Machine-learning estimates, not calculations

o-HfO2 in Pca2_1, defect pair of a tungsten-on-hafnium substitution and a magnesium-on-hafnium substitution (WHf–MgHf) by estimated HSE06 -> association energy for neutral pair from neutral constituents (positive = bound) 5.14 eV
4H-SiC in P63mc, S on C's site next to Sn on Si's site by estimated HSE06 -> association energy for EF at the VBM (positive = bound) -0.14 eV
hexagonal GaN, defect pair of a scandium-on-gallium substitution and a molybdenum-on-gallium substitution (ScGa–MoGa) by ML-HSE06 -> association energy for Mo(Ga) (q = +3) + Sc(Ga) (q = 0) ⇌ (Mo(Ga)-Sc(Ga)) (q = +3) (positive = bound) 0.04 eV